Estimates from a network trained on simulations for possibly hypothetical materials (not first-principles results)

According to ML-DFT (r2SCAN), the (010) surface of NbO(PO4) [Cc] has a surface formation energy of 1.22 J m⁻².
At the ML-DFT (r2SCAN) level, a neutral Pt monovacancy (V_Pt) in PtY [Cmcm] (platinum-rich environment) shows a formation energy E_f of 2.74 eV.
At the ML-DFT (r2SCAN) level, a neutral Zr vacancy in RaZrF6 [P21/c] (Zr-rich) shows a formation energy E_f of 16.49 eV.
According to ML-r2SCAN+rVV10, Ga22Ge14S53Si11 glass (remark: a learned potential made the glass) has a mass density (ρ) of 3.20 g cm⁻³.
At the ML-DFT (r2SCAN) level, an Al3Sb electrode on a-SiO2 (remark: a learned potential made the glass; this method failed a lab check) shows a gate electrode EWF of 3.99 eV.
At the ML-r2SCAN+rVV10 level, Li(110) on K-ended KMgF3(001) (cubic perovskite structure) (remark: this method failed a lab check) shows an ideal work of separation (W_sep) of 0.29 J m⁻².
According to ML-hybrid DFT (HSE06), Hf20H20CoGe10O8 [P-1] has a predicted band gap of 0.00 eV.
According to ML-r2SCAN+rVV10 with HSE06 band edges, H vacancy in C12H12Cl2CdN2S2 [P-1] (remark: further charges may be stable) has a charge-state transition level (+1/0) referenced to the VBM of 1.99 eV.
At the ML-DFT (r2SCAN) level, a neutral Pt vacancy in Zr5PtSn3 [P63/mcm] (Pt-rich) shows a formation energy E_f of 2.29 eV.
At the ML-r2SCAN+rVV10 with HSE06 band edges level, Mo(110) on AlN(11−20) (wurtzite structure) shows a Schottky barrier to the conduction band of 2.68 eV.
According to ML-r2SCAN+rVV10, the (3 1 1) Rb2O surface [Fm-3m] has a VBM depth below vacuum of 1.66 eV.
According to ML-DFT (r2SCAN), the yttrium–nickel anti-site defect pair in NiMg14Y [Amm2] (charge: 0) has a ΔE for site exchange of a nearby atom pair of 1.70 eV.
According to ML-r2SCAN+rVV10, the Mg(0001)/Si2N2O(010) interface (remark: this method failed a lab check) has an ideal work of separation (W_sep) of 1.83 J m⁻².
According to ML-r2SCAN+rVV10, ThTe2Br2 [C2/m] has a CBM effective mass of 0.56 m₀.
At the ML-r2SCAN+rVV10 level, the (1 1 0) DyInSb2 surface [I-42d] shows a surface formation energy of 0.68 J m⁻².
At the ML-DFT (r2SCAN) level, ordered LiGa0.5Al0.5Se2 [I-4] shows a CBM effective mass of 0.39 m₀.
According to ML-r2SCAN+rVV10 with HSE06 band edges, P63/mmc Al5C3N(0001) on P42/nmc HfO2(001) has a valence-band offset (Al5C3N minus HfO2) of 3.68 eV.
According to ML-hybrid DFT (HSE06), C2H4LiNaO5 [P-1] has a predicted band gap of 6.71 eV.
According to ML-DFT (r2SCAN), LiMoNb2N4 [Pnn2] has a ΔHf of -1.12 eV per atom.
At the ML-r2SCAN on a learned potential's paths level, vacancy-mediated N self-diffusion in Ga2ScN3 [Pmn21] (ion charge: -3, path: the easiest) shows a migration barrier Em of 1.55 eV.
According to ML-hybrid DFT (HSE06), a Se monovacancy (V_Se) in Be2MgSe3 [Fdd2] (remark: further charges may be stable) has a charge-state transition level (0/−1) referenced to the VBM of 3.23 eV.
According to ML-r2SCAN with HSE06's shift, GeCaSrBOxNy glass (Ge:Ca:Sr:B = 45:22:20:13, O:N = 72:28) (remark: a learned potential made the glass; this method failed a lab check) has a predicted Tauc gap energy ET of 3.97 eV.
At the ML-DFT (r2SCAN) level, Sc6NiMgO12 [R-3] shows a CBM effective mass of 9.9 m₀.
According to ML-DFT (r2SCAN), C11H10ClNO2S [P-1] has an ε∞ of 2.92.
According to ML-r2SCAN+rVV10, Hf0.72La0.16Ba0.12O1.8 glass (remark: a learned potential made the glass) has a mass density (ρ) of 8.22 g cm⁻³.
According to ML-r2SCAN+rVV10, amorphous Y35Ta31Si18Hf16 oxide (remark: a learned potential made the glass) has a ΔE_form of -3.42 eV per atom.
According to ML-DFT (r2SCAN), the (0 0 1) Ag3Mg surface [Pmmn] has a work function φ of 4.15 eV.
At the ML-r2SCAN+rVV10 level, the (001) surface of La5As4Se [Immm] shows a work function φ of 2.68 eV.
At the ML-r2SCAN+rVV10 with HSE06 band edges level, In(001)/single-layer MoSe2 (remark: this method failed a lab check) shows a Schottky barrier to the conduction band of 0.53 eV.
According to an ML model of the study of a defect (r2SCAN, against HSE06's band edges), a Fe dopant on an Al site (Fe_Al) in rock salt AlN (remark: further charges may be stable) has a ΔEf of the defect at midgap under optimal growth conditions for its formation of 1.03 eV.
According to ML-r2SCAN+rVV10 with HSE06 band edges, monolayer ZrNCl on NiTe2 (remark: this method failed a lab check) has a Schottky barrier to the conduction band of 0.25 eV.
According to ML-DFT (r2SCAN), Zn3Cu6Te2Rh [I-4m2] has a bulk modulus of 106 GPa.